Estimates, from a fitted model

Columns: ML-estimated relative permittivity; ML-estimated volume per atom [Å^3]; ML-estimated bandgap [eV]; ML-estimated Debye temperature [K]
SmTiNbO6: 33.5 12.49 3.54 480
CoH5C2ClO4 [P21/c]: 4.68 10.44 3.81 350
Na1.7Ag0.3MoO4: 7.4 14.45 3.37 330
BiSbSe2S: 113 26.5 0.71 180
BeEuGeO4(OH): 10.5 10.57 3.73 470
Li1.91Mn3Ni1.09O8: 12.6 9.69 1.39 520
HfMgIn2O6 [P21/c]: 15.8 11.77 4.06 460
K2EuSiO4: 9.2 16.43 2.84 330
Cd0.87Zn0.13As2: 16.7 25.0 0.97 220
K6Nd2B6O15 [C2/c, #15]: 7.9 14.30 5.48 370
Sr3LaNb3Se12: 22.6 26.5 1.18 210
YbDyF6: 9.7 12.79 5.04 340
Pr3CrO6Cl3: 13.5 16.68 2.14 310
Mg2Zn(IO)2: 7.7 21.3 4.54 230
NdTiNbO6: 34.7 12.72 3.54 470
SrMg(SiO3)2: 7.8 11.64 7.65 590